ML-DFT (r2SCAN) predicts that Sc₃AgGe₂Au₄ [I4mm, #107] has an ω_p of 3.43 eV. ML-r²SCAN+rVV10 with HSE06 band edges gives 1L-BiOCl contacted by TiTe₂ (remark: this method failed a lab check) a Schottky barrier Φ_n of 0.31 eV. an ML model of a dielectric-dependent hybrid + SOC predicts that the interface of K₀.₅Na₀.₅Ta₀.₇₅Nb₀.₂₅O₃ with LaAl₀.₅In₀.₅O₃, pseudomorphic on YAl₀.₅Sc₀.₅O₃(001) (remark: this method failed a lab check) has a barrier height for electrons going from K₀.₅Na₀.₅Ta₀.₇₅Nb₀.₂₅O₃ to LaAl₀.₅In₀.₅O₃ of 2.83 eV. ML-r²SCAN with HSE06 band edges gives an Y-for-Se substitution (YSe) in MnMo₂Se₄ [P1̄, #2] (remark: further charges may be stable) an acceptor ionization energy (0/-) of 0.67 eV. ML-HSE06 + SOC predicts that the interface of AlAs₀.₃₇₅Sb₀.₆₂₅ with Al₀.₈₇₅Ga₀.₁₂₅As₀.₀₆₂₅Sb₀.₉₃₇₅, pseudomorphic on InAs(001) (remark: this method failed a lab check) has a barrier height for holes going from AlAs₀.₃₇₅Sb₀.₆₂₅ to Al₀.₈₇₅Ga₀.₁₂₅As₀.₀₆₂₅Sb₀.₉₃₇₅ of -0.18 eV. ML-DFT (r2SCAN) predicts that Ta₇Al₃CuNi₇Ag₇ [Imma, #74] has a ΔH_f of -0.14 eV per atom. ML-r²SCAN+rVV10 predicts that a-Ti–Te (14 at.% Ti and 86 at.% Te) (remark: a learned potential made the glass) has a mass density ρ_m of 5.47 g/cc. ML-hybrid DFT (HSE06) predicts that a vacancy on the Na sublattice (VNa) in NaAsTe₂ [I4₁md, #109] (remark: further charges may be stable) has an E(+/0) - E_VBM of 0.19 eV. ML-DFT (r2SCAN) predicts that an isolated Sb solute atom in fcc Au has a solution energy referenced to the solute's elemental chemical potential of 0.60 eV. ML-r²SCAN+rVV10 predicts that a film of Al(111) on IrO₂(101) (rutile structure) (remark: this method failed a lab check) has an ideal work of separation of 3.87 J m⁻². ML-DFT (r2SCAN) predicts that LiBa₃NbO₆ [R3̄c, #167] has a m_e* of 1.29 m₀. ML-TASK gives Ag₂CdSiO₄ [Pmn2₁, #31] an estimated bandgap of 1.28 eV.